Properties predicted by machine learning for materials that may not exist.

Formula & Space group & Functional & Formation enthalpy [eV per atom] \\
\hline
triclinic MgTiCu$_2$ & #1 & ML-DFT (r2SCAN) & -0.08 \\